tetragonal CuAlSe2(103)/rhombohedral ZrCl2(0001), lattice match 2 / ML-r²SCAN+rVV10 with HSE06 band edges / valence band offset (CuAlSe2 relative to ZrCl2): -1.40 eV
P impurity in Mo at T = 700 K / ML-DFT-r2SCAN / grain boundary segregation free energy: -1.78 eV
orthorhombic Ti3Zr7O20 [Cmmm], (010) face, from the bulk band edges / ML-DFT-HSE06 / E_vac − E_VBM: 8.24 eV
β-Al1.25In0.25Ga0.5O3/β-Ga1.25Al0.75O3 heterojunction on β-Al1.25In0.25Ga0.5O3(010) / an ML model of a dielectric-dependent hybrid with spin–orbit coupling (remark: this method failed a lab check) / conduction band offset (β-Al0.75Ga1.25O3 relative to β-Al1.25In0.25Ga0.5O3): 0.06 eV
SnAsCs3 [R3m], (0001) surface / ML-r²SCAN+rVV10 / E_surf: 0.17 J/m^2
tetragonal Rb2PoBr6 [I4/m] / ML-r²SCAN and r²SCAN+rVV10 / high-frequency dielectric constant ε∞: 3.92
MgSe/Si0.5625Ge0.4375 on Si0.875Ge0.125(001) / ML-HSE06 with spin–orbit coupling (remark: this method failed a lab check) / conduction band offset (Si0.5625Ge0.4375 relative to MgSe): -0.27 eV
Ge channel with an a-Ta0.8Zr0.2O2.4 dielectric / ML-r²SCAN with hybrid band edges (remark: a learned potential made the glass; this method failed a lab check) / conduction band offset (Ta0.8Zr0.2O2.4 minus Ge): 1.70 eV
tetragonal W2B(211)/cubic antiperovskite Ca3PN(110) Schottky contact / ML-r²SCAN+rVV10 with HSE06 band edges (remark: this method failed a lab check) / n-type Schottky barrier: 1.12 eV
LaInO3/Bi0.5La0.5LuO3 heterojunction on PrScO3(001) / an ML model of a dielectric-dependent hybrid with spin–orbit coupling (remark: this method failed a lab check) / conduction band offset (La0.5Bi0.5LuO3 relative to LaInO3): -0.25 eV
orthorhombic SnGeSe2S2 [Pnna], at 300 K / ML-DFT-r2SCAN / lattice thermal conductivity κl in the absence of isotopic disorder: 2.51 W/m·K
tetragonal K4WO4 [P-421c] / ML-DFT-r2SCAN / predicted bandgap: 1.24 eV